Estimates, from a fitted model

For each compound: ML-estimated enthalpy of formation [eV/atom]; ML-estimated thermal conductivity [W/(m K)]
Zr2CaNi is -0.20 8.2
Rh3Se4 is -0.44 2.31
Tl6TeI4 is -0.52 0.313
MgO2 is -2.1 14.5
Mo2Zr3 is -0.13 15.6
TeCl2 is -0.51 1.22
Cs6Be3CrPb2F19 is -3.1 0.70
AlI is -0.49 1.79
Fe3Rh5 is -0.10 36.9
TbEu6Br3O18 is -2.2 2.54
PdPtCl6 is -0.64 2.42
Te3Ti5Rh7 is -0.72 3.64
SbF5 is -2.3 2.57
Rb2PdCl4 is -1.6 1.15
Sr2HfO4 is -3.5 2.99
Sn2IrI4Br3 is -0.55 0.57
CrTeS5 is -0.33 1.59
Li6Re2H2SO11 is -1.9 1.86
BGe3 is 0.05 28.8
NaAlH2N2 is -0.73 3.34
Te2Os3S9C9 is 0.12 4.06
Co2MoGa is -0.19 18.0
LiCuO2 is -1.3 9.4
DyFeZn3 is -0.27 15.7